# ML estimates for known or invented materials (not simulated directly)

Calculations on trigonal ZrTi5Mn3S9 [P-3m1, no. 164] with ML-r2SCAN yield a net spin moment of 0.00 μB/atom.
With ML-r2SCAN, we obtain for tetragonal Ba2Au3In5 [P-4m2, no. 115] an elastic modulus c33 of 77 GPa.
With ML-r2SCAN, we obtain for a (100)-oriented monoclinic Sr2Th3O8 surface [P2_1, no. 4] a height of occupied surface states above the valence-band maximum (VBM) of 0.29 eV.
With ML-r2SCAN, we obtain for cubic CaMgNiH4 [P2_13, no. 198] a saturation magnetization of 0.01 T.
With ML-r2SCAN + SOC, we obtain for triclinic Sb2O(SeO4)(TeO3) [P1, no. 1] a magnitude of the conduction-band spin splitting of 29 meV.
With ML-r2SCAN, we obtain for tetragonal Sc10SbAu [P4/mmm, no. 123] a hyperbolic bandwidth of 0.00 eV.
Calculations on trigonal NbV2Zn2C2 [P-3m1, no. 164] with ML-PBEsol yield an average volume per atom of 12 Å3/atom.
Calculations on Sm9Dy4Ga2Cu15Au6 [Amm2] with ML-r2SCAN yield a ΔEf with SOC of -0.5 eV per atom.